Learned estimates of DFT results for materials that may not exist (not simulated directly).

Compound; Method; Remark; Electron barrier from the first layer into the second [eV]
InxGa1−xN (x = 0.125)/AlxGa1−xN (x = 0.25) heterojunction grown on GaN(0001); ML-HSE06 with spin–orbit coupling; this method failed a lab check; 0.6